# Estimates from a network trained on simulations (not calculations)

ML-r²SCAN and r²SCAN+rVV10 predicts that orthorhombic BiBa4LiTe3 [Pmmn] has an εs of 13.4.
ML-r²SCAN predicts that monoclinic SnLi2O2 [C2] has an εs of 10.6.